Estimated by a model fitted to DFT

Pm-3m RuAl(111) on I-42d CuGaTe2(110) by ML-predicted r2SCAN+rVV10 (remark: this method failed a lab check: work of separation) => work of separation 2.58 J/m²
orthorhombic SrHfO₃(010) with a cubic FeNi₃(100) overlayer by ML-predicted r2SCAN+rVV10 (remark: this method failed a lab check: work of separation) => work of separation 1.7 J/m²
R-3m KTbS2(10-14) on P21 Te2O5(001) by ML-predicted r2SCAN+rVV10 => work of separation 0.56 J/m²
rhombohedral RbDyO₂(10-14) with a cubic Sr₃SnO(100) overlayer by ML-predicted r2SCAN+rVV10 (remark: this method failed a lab check: work of separation) => work of separation 1.33 J/m²
tetragonal K₂PtCl₄(100) with a tetragonal Ag₂BaGeS₄(100) overlayer by ML-predicted r2SCAN+rVV10 => work of separation 0.25 J/m²
orthorhombic Ca₃Ti₂O₇(100) with a trigonal Ta₂C(0001) overlayer by ML-predicted r2SCAN+rVV10 (remark: this method failed a lab check: work of separation) => work of separation 1.57 J/m²
cubic Li(110) with a monoclinic Pd₇Se₂(001) overlayer by ML-predicted r2SCAN+rVV10 => work of separation 2.73 J/m²
cubic GaSb(100) with a rhombohedral Ga₂O₃(0001) overlayer by ML-predicted r2SCAN+rVV10 => work of separation 1.01 J/m²
Fd-3m LuIr2(100) on Pm-3m FeNi3(100) by ML-predicted r2SCAN+rVV10 => work of separation 4.07 J/m²
Pm-3m Fe4N(110) on Immm CsO(011) by ML-predicted r2SCAN+rVV10 (remark: this method failed a lab check: work of separation) => work of separation 0.45 J/m²
cubic BeS(110) with a hexagonal Hf₅Ge₃(10-10) overlayer by ML-predicted r2SCAN+rVV10 (remark: this method failed a lab check: work of separation) => work of separation 1.56 J/m²
P4/mmm CuAu(001) on Pa-3 PdAs2(110) by ML-predicted r2SCAN+rVV10 => work of separation 2.48 J/m²